crystal & space group & theory & remark & result \\
\hline
YHfGeSb2 & P63/mmc & ML-r²SCAN, from the Fermi surface & - & ⟨ωp⟩ 3.7 eV \\
monoclinic B5 Nd2 Os3 & C2 & ML-DFT-r2SCAN & - & bulk modulus B 196 GPa \\
a-SiO₂–HfO₂ (77 mol% SiO₂, 23 mol% HfO₂) & - & ML-DFT-r2SCAN & a learned potential made the glass & static relative permittivity εr 5.6 \\
amorphous Si80Y14La6 oxynitride with 28% N & - & ML-DFT-r2SCAN & a learned potential made the glass & predicted band gap including tail states 3.6 eV \\